Rough figures, taken from calculations and perturbed at random.

Approximate hybrid DFT (HSE06) predicts the interfacial segregation energy (Si bulk reference) for the Ge/Si(111) heterojunction with O incorporated interstitially at the interface (1.95×10¹⁴ per cm²) to be about 0.08 eV.
In the case of Al in place of Ge or Si at the interface of Si0.75Ge0.25 on Si(110) (0.6×10¹⁴ per cm²) (remark: the alloy is an ordered stand-in), the segregation energy from bulk Si₀.₇₅Ge₀.₂₅ from approximate DFT (r2SCAN) is 0.08 eV.
With approximate DFT (r2SCAN), the segregation energy from bulk In₀.₂₅Ga₀.₇₅As for substitutional Si on the Ga or In site at the In₀.₂₅Ga₀.₇₅As/GaAs(001) heterointerface (1.56×10¹⁴ per cm²) is 0.01 eV.
Going by approximate hybrid DFT (HSE06), the segregation energy from bulk In₀.₅Ga₀.₅As for Mn in place of Ga or In at the interface of In0.5Ga0.5As on InP(001) (1.43×10¹⁴ per cm²) should be 0.0 eV.
Density functional theory with approximate DFT (r2SCAN) puts the segregation energy from bulk In₀.₅Al₀.₅As for substitutional C on the As or P site at the In₀.₅Al₀.₅As/InP(001) heterointerface (0.72×10¹⁴ per cm²) at 0.1 eV.
With the approximate hybrid DFT (HSE06) functional, the segregation energy from bulk Si₀.₅Ge₀.₅ for substitutional Tl on Ge or Si sites at the Si₀.₅Ge₀.₅/Ge(001) interface (1.55×10¹⁴ per cm²) (remark: the alloy is an ordered stand-in) works out to about -0.26 eV.
We consider Zn substituting for Si at the interface between GaP and the Si(001) substrate (1.69×10¹⁴ per cm²), for which the approximate DFT (r2SCAN) interfacial segregation energy (Si bulk reference) is -0.9 eV.
Approximate hybrid DFT (HSE06) puts the segregation energy from bulk In₀.₅Ga₀.₅As for substitutional Fe on the Ga or In site at the In₀.₅Ga₀.₅As/InP(001) heterointerface (1.43×10¹⁴ per cm²) at -0.03 eV.
In approximate DFT (r2SCAN), the segregation energy from bulk In₀.₅Ga₀.₅As associated with substitutional B on the Ga or In site at the In₀.₅Ga₀.₅As/InP(001) heterointerface (0.72×10¹⁴ per cm²) is -0.30 eV.
Approximate DFT (r2SCAN) | interfacial As-site Se in the Al₀.₂₅Ga₀.₇₅As/GaAs(001) heterostructure (1.56×10¹⁴ per cm²) | segregation energy from bulk GaAs | -0.08 eV
Based on approximate DFT (r2SCAN), the segregation energy from bulk Si₀.₅Ge₀.₅ for Zn incorporated on Ge or Si sites at the boundary between the Si₀.₅Ge₀.₅ layer and the underlying Si(111) (1.95×10¹⁴ per cm²) (remark: the alloy is an ordered stand-in) is estimated at 0.04 eV.
The segregation energy from bulk AlAs for substitutional Mg on the Al or Ga site at the AlAs/GaAs(001) heterointerface (1.56×10¹⁴ per cm²), according to approximate DFT (r2SCAN), is about -0.09 eV.
